{"formula": "(CH₆N₃)(BF₄)", "sg": "P-1", "xc": "ML-r2SCAN+rVV10", "B0 [GPa]": 17.9}
{"formula": "Ir₂P(100)/Na₂Te(110) junction", "xc": "ML-r2SCAN+rVV10", "remark": "this method failed a lab check", "interfacial work of separation [J/m²]": 1.47}